Every entry in this file is a machine-learned estimate of what the listed functional would return, not a calculated or measured result. Some random noise has been added.

The entry for one Hf atom in an interstitial position at an interface site in the Nb3Pt/Si(001) stack (remark: an idealized interface) records the ML-predicted r2SCAN energy of segregation (dopant at the optimal interface site minus dopant in the semiconductor) as about -3.1 eV.
Modelling H occupying one Si site next to Mn occupying one Si site in SiGe, ordered as zinc blende (the real alloy is random) (remark: all defects neutral) with ML-predicted HSE06, one finds that the pairwise binding energy is 0.7 eV.
For a system consisting of a single Ba atom replacing Si and the Ta_i defect in adjacent positions in the SiGe, ordered as zinc blende (the real alloy is random) lattice, the ML-predicted HSE06 defect-pair binding energy (all species neutral, positive for attraction) is about 2.1 eV.
At the ML-predicted HSE06 level, the attachment energy (one extra neutral interstitial joining a neutral cluster, positive if bound) for the Hf interstitial attached to a dopant-vacancy complex of composition Mg4V in silicon is about 2.32 eV.
Note that the ML-predicted r2SCAN interfacial segregation energy for an extra S atom between lattice sites at the interface of Si(001) with an overlayer of AuCu3 (relaxed from COD 9013496) (remark: an idealized interface) is -0.52 eV.
